Predictions of a model fitted to DFT for real and hypothetical materials (not first-principles results):

formula  symmetry  system  functional  remark  result
Ca2NiO2F2  I4/mmm  -  ML-PBEsol+U  without LO-TO splitting  maximum zone-center phonon frequency (no LO-TO splitting) 568 1/cm
KY(SeO4)2  R-3  -  ML-r2SCAN  -  formation enthalpy -1.66 eV atom⁻¹
ordered Mg0.25Zn0.25Cd0.125Hg0.375S  Pc  -  ML-HSE06  -  predicted Eg 2.26 eV
Ti3Ca/amorphous Al2O3 interface  -  -  ML-r2SCAN  a learned potential made the glass; this method failed a lab check  eWF 3.25 eV
amorphous tantalum aluminum silicon lanthanum oxide (Ta0.77Al0.11Si0.06La0.06O2.3)  -  -  ML-r2SCAN with HSE06's shift  a learned potential made the glass; this method failed a lab check  predicted Tauc-plot optical bandgap 4.78 eV
ordered Cd0.5Zn0.5Se  I-42d  absolute temperature 300 K  ML-r2SCAN+rVV10  -  isotopically pure lattice thermal conductivity 5.8 W/(m K)
amorphous Ge14Se77Te9  -  -  ML-r2SCAN with HSE06's shift  a learned potential made the glass; this method failed a lab check  predicted Tauc-plot optical bandgap 1.42 eV
Al22H28Cd2Cl2S4O6  P-1  -  ML-r2SCAN+rVV10  -  bulk elastic modulus 18.8 GPa
Li2SrBiI  R-3m  -  ML-HSE06+D3  -  predicted Eg 1.69 eV
Ca9Mg2GeS3O22  P3  -  ML-r2SCAN+U  without LO-TO splitting  maximum zone-center phonon frequency (no LO-TO splitting) 996 1/cm
Ca2Au3Ga2 (100)  Cmcm  -  ML-r2SCAN  -  workfunction 3.59 eV
NiTa2O6  P42/mnm  -  ML-r2SCAN+U, with HSE06's ε∞  -  total (electronic + ionic) dielectric constant 29.4
InW6Se8 (10-11)  R-3  -  ML-r2SCAN  -  workfunction 4.87 eV
SrSc5Fe2Ge5  I4/mmm  neutral Ge vacancy, germanium-rich environment  ML-r2SCAN  -  E_form 2.62 eV
PbBi2Mn2O9 (110)  I4/mmm  -  ML-r2SCAN  -  ionization potential 6.11 eV
MgIn on CdS(0001)  -  -  ML-r2SCAN  -  interface energy per unit area -0.93 J m-2
YSn3 contact on SiGe (110)  -  -  ML-r2SCAN with HSE06 band edges  this method failed a lab check  electron injection barrier 0.73 eV
monolayer MoTe2 on ZrSiTe  -  -  ML-r2SCAN+rVV10  -  Wad (unrelaxed) 0.29 J m-2
TiNi contact on β-Ga2O3 (001)  -  -  ML-r2SCAN  -  interface energy per unit area -2.89 J m-2
HfTe7Si16O48  C2  -  ML-r2SCAN+U  -  bulk elastic modulus 49.5 GPa
Sr-terminated orthorhombic perovskite-structured SrHfO3 (101) covered by Tl (0001)  -  -  ML-r2SCAN+rVV10  this method failed a lab check  ideal work of separation (W_sep) 0.60 J m-2
LaVBe3  P63/mmc  V/Be site exchange, charge: 0  ML-r2SCAN  -  energy cost of swapping two nearby atoms 1.09 eV
MgS  Fm-3m  Rh replacing Mg  ML-r2SCAN with HSE06 band edges  further charges may be stable  donor level (+/0) above Ev 1.27 eV
C6H14W2N2O8S4Mg  P21  -  ML-r2SCAN+rVV10  -  electron band mass 15.8 m_e